Estimates, from a fitted model

Columns: ML-estimated Poisson's ratio ν; ML-estimated formation enthalpy [eV/atom]; ML-estimated thermal conductivity κ [W/m·K]; ML-estimated melting point T_m [K]
Mg₂.₉₈Y₀.₀₂Sb₂: 0.33, -0.49, 1.6, 1264
Ti₂SbSe: 0.27, -0.91, 5.4, 1733
NiAs0.97P0.03: 0.33, -0.36, 21, 1212
Ce0.4La0.6: 0.26, -0.05, 8.0, 1005
TiNbCAs: 0.24, -0.92, 21, 2431
TiC0.819Ga0.091: 0.20, -0.91, 25, 2579
TaGe: 0.29, -0.33, 13, 1935
Ti₀.₀₃Zr₀.₉₇C₀.₉₆: 0.19, -1.06, 31, 3600